Compound & Method & Remark & EWF [eV] \\
\hline
crystalline Cu3Bi on amorphous Al2O3 & ML-r²SCAN & a learned potential made the glass; this method failed a lab check & 4.25 \\